A fitted model's guesses for possibly hypothetical materials

We ran ML-r2SCAN+rVV10 on VAg₃Se₄ (P4̄3m) and found that its Pugh's ratio B/G is 3.2.
We ran ML-r2SCAN on WMn2Al2Si4 (I4/mmm) and found that its Pugh's ratio B/G is 1.4.
We ran ML-r2SCAN+rVV10 on Ge6H7ClN2O2 (P-1) and found that its Pugh's ratio B/G is 1.9.
We ran ML-r2SCAN on Cu₃PSe₂As₂ (Pmn2₁) and found that its Pugh's ratio B/G is 2.5.
When CaAg3 (Fm-3m) is calculated with ML-r2SCAN, the Pugh's ratio B/G is 4.0.
We ran ML-r2SCAN on Ru₄ZrMgLu₃Y₃ (C2/m) and found that its Pugh's ratio B/G is 2.3.
We ran ML-r2SCAN on Al₆Eu₂SrSi₆ (P4mm) and found that its Pugh's ratio B/G is 1.6.
We ran ML-r2SCAN on GaRu₂Mg₃Y₃ (P6̄2m) and found that its Pugh's ratio B/G is 2.4.
We ran ML-r2SCAN on CuTiGeP (P4/nmm) and found that its Pugh's ratio B/G is 1.7.
When Zr₉GdSi₃N₂ (Pmmn) is calculated with ML-r2SCAN, the Pugh's ratio B/G is 1.8.
We ran ML-r2SCAN on Li2Ta4SiGeO12 (R3m) and found that its Pugh's ratio B/G is 1.9.
When TaTlCs₂O₄ (Imm2) is calculated with ML-r2SCAN, the Pugh's ratio B/G is 2.7.
We ran ML-r2SCAN on SnPt₃S₆O₂₄ (R3) and found that its Pugh's ratio B/G is 1.9.
When Sc4AuCa4 (I4/mmm) is calculated with ML-r2SCAN, the Pugh's ratio B/G is 2.0.
We ran ML-r2SCAN+rVV10 on Al₆Ni₄BeNaO₁₈ (P2₁/m) and found that its Pugh's ratio B/G is 1.7.
We ran ML-r2SCAN on Mg8Sc8TiZn7 (P-31m) and found that its Pugh's ratio B/G is 1.7.
We ran ML-r2SCAN on Ca2CuNiSb2F2 (P4/nmm) and found that its Pugh's ratio B/G is 2.5.
When NbTiPdAl (P4mm) is calculated with ML-r2SCAN, the Pugh's ratio B/G is 2.9.
When Sr2WTiO6 (C2/m) is calculated with ML-r2SCAN+U, the Pugh's ratio B/G is 2.6.
We ran ML-r2SCAN on GaMg₆Ba₃P₇ (P6₃22) and found that its Pugh's ratio B/G is 1.5.
When GaCu₂Sc₂ (Immm) is calculated with ML-r2SCAN, the Pugh's ratio B/G is 2.5.
We ran ML-r2SCAN on CuLuSb₂ (P4/nmm) and found that its Pugh's ratio B/G is 2.8.
When Ba4Y3BO5 (P-62m) is calculated with ML-r2SCAN, the Pugh's ratio B/G is 1.9.
We ran ML-r2SCAN on CoFe₃MnY₃Ge₈ (P1) and found that its Pugh's ratio B/G is 2.0.